{"compound": "Pd2ZrGa", "space_group": "No. 225", "method": "ML-DFT-r2SCAN", "compression modulus [GPa]": 157}